Estimates, from a fitted model

# ML-estimated Debye temperature Θ_D [kelvin]; ML-estimated modulus of compression [GPa]; ML-estimated hardness [GPa]; ML-estimated melting point [K]; ML-estimated enthalpy of formation [eV/atom]
K₀.₁Na₀.₉F (Fm-3m, cubic): 460, 45.6, 0.65, 1100, -2.98
Sr₀.₄₂Co₄Sb₈.₁₇Sn₃.₈₃: 280, 89, 4.76, 1100, -0.18
AuNd₀.₉Pr₀.₁Sn: 240, 81, 3.30, 1600, -0.87
BiCaSi (P6₃mc, hexagonal): 220, 45.0, 2.87, 1200, -0.52
AlCrMnNiV: 460, 147, 6.2, 1400, -0.30
Tm₀.₇₅La₀.₂₅: 170, 41.3, 0.59, 1500, -0.07
MnNi₂Si: 350, 168, 3.95, 1500, -0.44
Li3Mn4Sb5O18: 480, 135, 6.4, 1500, -1.91
GaSbSe₃: 180, 27.0, 1.35, 910, -0.48
B₆Bi: 640, 145, 18.9, 2000, 0.00
BrCl: 130, 7.5, 0.459, 220, -0.12
BaIn: 160, 24.3, 1.06, 1100, -0.51
CeNi₂P₀.₄₆Ge₁.₅₄: 320, 117, 5.6, 1600, -0.78
As₄Ru: 410, 126, 7.9, 1300, -0.31
Te₁₃Tm: 160, 27.0, 0.92, 780, -0.20
In₂La: 220, 56, 2.13, 1500, -0.58